Output of a DFT surrogate for materials that may not exist (not calculations)

Ce3HgO (111) surface in Pm-3m, cubic by ML-r2SCAN+rVV10 -> surface energy 1.21 J/m²
MgW6O12 (01-18) surface in R3, rhombohedral by ML-r²SCAN -> surface energy 1.51 J/m²
TaAl2Ge (110) surface in I4/mmm, tetragonal by ML-r²SCAN -> surface energy 1.12 J/m²
LaMgCu4Al2 (01-12) surface in R-3m, rhombohedral by ML-r²SCAN -> surface energy 1.31 J/m²
BaIr4C4 (100) surface in P4_2/n, tetragonal by ML-r²SCAN -> surface energy 1.11 J/m²
Mn2Ga2S5 (11-22) surface in P-3m1, trigonal by ML-r2SCAN+U+rVV10 -> surface energy 0.53 J/m²
TlAg3Cu4Al8Te16 (114) surface in I-4, tetragonal by ML-r²SCAN -> surface energy 0.34 J/m²
Tm3Sc3Ti2Al12Rh3 (3-2-11) surface in P-3, trigonal by ML-r²SCAN -> surface energy 1.65 J/m²
Hg4BeS5 in I-4, (110) surface by ML-r²SCAN -> surface energy 0.30 J/m²
La6C2O2N (001) surface in C2/m, monoclinic by ML-r²SCAN -> surface energy 0.73 J/m²
Y14Ni3Sn8Ir3 (116) surface in I4/mmm, tetragonal by ML-r²SCAN -> surface energy 1.20 J/m²
CoPd2Pt in P4mm, (100) surface by ML-r²SCAN -> surface energy 1.88 J/m²
Sc2PtSn (331) surface in Fm-3m, cubic by ML-r2SCAN+rVV10 -> surface energy 1.10 J/m²
Pd4Au2Sn (122) surface in Pmm2, orthorhombic by ML-r²SCAN -> surface energy 1.22 J/m²
Mg3MnIn8Sn4Os2 (0001) surface in R-3m, rhombohedral by ML-r²SCAN -> surface energy 0.65 J/m²
ordered YAl1.5Ga1.5Se6 (0001) surface in P-31c, trigonal by ML-r2SCAN+rVV10 -> surface energy 0.13 J/m²
Ta4Ti8Cd3P6 (001) surface in P4/mnc, tetragonal by ML-r²SCAN -> surface energy 0.81 J/m²
Nb5Ir7 (001) surface in Pmm2, orthorhombic by ML-r²SCAN -> surface energy 2.48 J/m²
LuAgSe2 (001) surface in P2_12_12_1, orthorhombic by ML-r2SCAN+rVV10 -> surface energy 0.64 J/m²
LiMn6Ag (110) surface in Fm-3m, cubic by ML-r²SCAN -> surface energy 1.41 J/m²
YNi3Al9 (01-12) surface in R32, rhombohedral by ML-GGA-PBEsol -> surface energy 1.74 J/m²
AgMn6O12 in P2/m, (111) surface by ML-r²SCAN -> surface energy 0.75 J/m²
AuGaSiF6 (001) surface in P-1, triclinic by ML-r²SCAN -> surface energy 0.23 J/m²
TiGa2Al in I4/mmm, (001) surface by ML-r²SCAN -> surface energy 1.63 J/m²